Calculated results with some random noise added

Formula & Symmetry & Case & Method & Remark & E$_{bind}$ (> 0 is attractive) for ($\mathrm{V_{Hf}}$-$\mathrm{V_{O}}$)$^{-4}$ formed from $\mathrm{V_{Hf}}^{-4}$ + $\mathrm{V_{O}}^{0}$ [eV] \\
\hline
orthorhombic HfO$_2$ & Pca2$_1$ & oxygen–hafnium divacancy & approximate HSE06 & v_Hf–v_O(-4) may not be converged; v_Hf(-4) may not be converged; v_Hf can rearrange into a lower defect & -0.04 \\